Surrogate-model predictions

{"formula": "zincblende gallium(III) arsenide", "sg": "F-43m, cubic", "case": "Nb(Ga)–Be(Ga)", "xc": "ML-estimated hybrid DFT (HSE06)", "pair binding energy (positive if bound) for Fermi energy at mid-gap [eV]": 0.3}
{"formula": "α-gallium(III) nitride", "case": "Y(Ga)–F(N)", "xc": "surrogate hybrid DFT (HSE06)", "pair binding energy (positive if bound) for Fermi energy at mid-gap [eV]": 0.51}
{"formula": "α-quartz SiO2", "sg": "P3221", "case": "Fe on Si's site next to interstitial Na", "xc": "ML-hybrid DFT (HSE06)", "pair binding energy (positive if bound) for (Fe(Si)–Na(i))′′ from Fe(Si)′ + Na(i)′ [eV]": 0.2}
{"formula": "wurtzite BeO", "sg": "P63mc", "case": "Ta on Be's site next to interstitial N", "xc": "ML-estimated hybrid DFT (HSE06)", "pair binding energy (positive if bound) for (Ta(Be)–N(i))′′′′ from Ta(Be)′ + N(i)′′′ [eV]": 0.75}
{"formula": "4H-carborundum", "case": "vanadium interstitial defect paired with C-site S", "xc": "ML-estimated hybrid DFT (HSE06)", "pair binding energy (positive if bound) for (S(C)–vanadium(i))^× from S(C)^× + vanadium(i)^× [eV]": 1.31}
{"formula": "B4 zinc(II) oxide", "case": "Be(i)–S(O)", "xc": "surrogate hybrid DFT (HSE06)", "pair binding energy (positive if bound) for (S(O)–Be(i))^•• from S(O)^× + Be(i)^•• [eV]": 0.01}
{"formula": "monoclinic hafnium dioxide", "sg": "P21/c, monoclinic", "case": "Va(Hf)–Al(Hf)", "xc": "estimated hybrid DFT (HSE06)", "pair binding energy (positive if bound) for (Al(Hf)–Va(Hf))′′′ from Al(Hf)′ + Va(Hf)′′ [eV]": 0.76}
{"formula": "β-gallia", "case": "Fe(i)–Ti(Ga)", "xc": "ML-hybrid DFT (HSE06)", "pair binding energy (positive if bound) for (Ti(Ga)–Fe(i))^• from Ti(Ga)^× + Fe(i)^• [eV]": 0.09}
{"formula": "diamond cubic Si", "sg": "Fd-3m", "case": "interstitial C next to interstitial Co", "xc": "surrogate hybrid DFT (HSE06)", "pair binding energy (positive if bound) for (C(i)–Co(i))^• from C(i)^× + Co(i)^• [eV]": 0.99}
{"formula": "zinc-blende SiGe", "sg": "F-43m", "case": "P on Ge's site next to S on Ge's site, an ordered alloy", "xc": "ML-predicted hybrid DFT (HSE06)", "pair binding energy (positive if bound) for Fermi energy at the valence band edge [eV]": -0.57}
{"formula": "rutile stannic oxide", "case": "Va(Sn)–C(O)", "xc": "ML-estimated hybrid DFT (HSE06)", "pair binding energy (positive if bound) for (C(O)–Va(Sn))^•••• from C(O)^•••• + Va(Sn)^× [eV]": 6.81}
{"formula": "CuAu-I ordered InGaAs2", "sg": "P-4m2, tetragonal", "case": "vanadium interstitial defect paired with As-site P, ordered alloy structure", "xc": "ML-hybrid DFT (HSE06)", "pair binding energy (positive if bound) for neutral defects [eV]": 0.2}